# Properties predicted by machine learning for possibly hypothetical materials

We ran ML-HSE on monoclinic AgScMo2O8 (space group C2/c) and found that its estimated band gap is 2.87 eV.

We ran ML-r2SCAN+U and HSE06 on SrMn(AlO3)2 (space group R-3) and found that its static dielectric constant is 10.3.

We ran ML-HSE on rhombohedral Cs2CeW3O12 (space group R-3m) and found that its electronic permittivity is 4.55.

We ran ML-r2SCAN+rVV10 with HSE06 band edges on the CaTiO3 (100)–Os (0001) interface and found that its electron barrier is 0.33 eV.

We ran ML-RPBE on tetragonal Pd5GaAs(1 1 2) (space group P4/mmm) and found that its adsorption energy of OH by RPBE is 0.34 eV.

When triclinic AgSO4 (space group P-1) is calculated with ML-r²SCAN, the electron effective mass is 4.4 m_e.

We ran ML-r2SCAN+rVV10 on monolayer SnS contacted by Re (0001) and found that its unrelaxed work of separation is 2.66 J/m².

When a C_Sb center in hexagonal BaAgSb (space group P63/mmc) is calculated with ML-r2SCAN+rVV10 with HSE06 band edges (remark: further charges may be stable), the transition level above valence band (0/-1) is 0.01 eV.

We ran ML-r²SCAN on monoclinic Ge5OSe4 (space group P21/c) and found that its formation energy is -0.37 eV/atom.

We ran ML-HSE06 + spin-orbit coupling on the HgxMg1−xS (x = 0.4375)/InxAl1−xP (x = 0.75) heterojunction, (001) orientation, at the in-plane lattice constant of InP (remark: this method failed a lab check) and found that its electron barrier from the first layer into the second is 0.52 eV.

When Ta alloyed with Sn (T = 650 K) is calculated with ML-r²SCAN, the free energy of segregation to grain boundaries is -0.44 eV.

When a N_Ge center in orthorhombic GeAs2 (space group Pbam) is calculated with ML-HSE (remark: further charges may be stable), the transition level above valence band (+1/0) is 0.51 eV.

We ran ML-r²SCAN on monoclinic LiRa2ReN4 (space group P21/m) and found that its hole mass is 3.03 m_e.

When amorphous hafnium lead oxide (Pb/(Hf+Pb) = 0.41) is calculated with ML-r²SCAN (remark: a learned potential made the glass), the static dielectric constant is 21.0.

When tetragonal Ba5VI4(1 3 0) (space group I4/m) is calculated with ML-r²SCAN, the surface energy is 0.26 J/m2.

When the SrxPb1−xTiO3 (x = 0.5)/KxAg1−xTaO3 (x = 0.5) heterojunction, (001) orientation, at the in-plane lattice constant of Ba0.5Sr0.5TiO3 is calculated with an ML model of a dielectric-dependent hybrid + spin-orbit coupling (remark: this method failed a lab check), the hole barrier from the first layer into the second is 0.85 eV.

When triclinic NaSm3GeS7 (space group P-1) is calculated with ML-r2SCAN+rVV10 (remark: without LO-TO splitting), the highest zone-center phonon is 421 cm-1.

When V7Ge2SeO8F11 (space group P-1) is calculated with ML-r2SCAN+U, the hole mass is 13.8 m_e.

We ran ML-HSE on rhombohedral BaSb2Al2O7 (space group R32) and found that its electronic permittivity is 3.11.

When P41212 SiO2(001) on P21/c Bi2O3(010) is calculated with ML-r2SCAN+rVV10 with HSE06 band edges, the valence offset (film less substrate) is -2.72 eV.

We ran an ML model of a dielectric-dependent hybrid + spin-orbit coupling on PbTiO3/Ba0.5Pb0.5TiO3 on SrTiO3(001) (remark: this method failed a lab check) and found that its electron barrier from the first layer into the second is -0.08 eV.

When tetragonal Sc2NiAgO (space group P4/mmm) is calculated with ML-r²SCAN, the estimated band gap is 0.00 eV.

When a Nd_Cd center in tetragonal AgCd2GaSe4 (space group I-42m) is calculated with ML-r2SCAN+rVV10 with HSE06 band edges (remark: further charges may be stable; 4f levels left out), the transition level above valence band (0/-1) is 1.78 eV.

When a N_O center in sodalite-type Ca4Al6O13 (in the growth regime where the defect forms most readily) is calculated with ML-r2SCAN with HSE06 band edges (remark: further charges may be stable), the formation energy with Fermi level in mid gap is 2.34 eV.